## tetragonal Hf$_2$PdRh (space group P4/mmm)
ML-r²SCAN results
B$_0$: 177 GPa

## monoclinic Na$_3$Gd(BO$_3$)$_2$ (space group P2$_1$/c)
ML-r²SCAN results
B$_0$: 71 GPa

## orthorhombic K$_2$NaAlAs$_2$ (space group Ibam)
ML-r²SCAN results
B$_0$: 25.6 GPa

## trigonal V$_3$Mn$_8$Ta (space group P3m1)
ML-r²SCAN results
B$_0$: 93 GPa